Surrogate-model predictions

Calculations on O on N's site next to interstitial Be in hexagonal BN with ML-HSE06 yield a Fermi-level-dependent binding energy at mid-gap of -0.21 eV. With estimated HSE06, we obtain for substitutional As on the In sublattice paired with Zn in place of one In atom in CuAu-I ordered InGaAs2 (P-4m2) (an ordered alloy) a neutral binding energy of 0.89 eV. With estimated HSE06, we obtain for F_As bound to a nearest-neighbour As vacancy carrying total charge +3 in zinc-blende GaAs a diffusion barrier of 2.31 eV. With ML-HSE06, we obtain for Sc substituting for Si adjacent to a vacancy left by a missing N atom in beta-Si3N4 a pair binding energy at total charge -1 of 1.63 eV.